formula & symmetry & theory & remark & result \\
\hline
Zn₂(OH)₃Cl & Pnma & ML-r²SCAN & - & G-modulus 23.4 GPa \\
a-(Nb₂O₅)₀.₄₆₈(TiO₂)₀.₂₇(Ga₂O₃)₀.₁₁₉(SiO₂)₀.₁₄₃ & - & ML-r2SCAN with HSE06's shift & a learned potential made the glass; this method failed a lab check & predicted Tauc gap 4.22 eV \\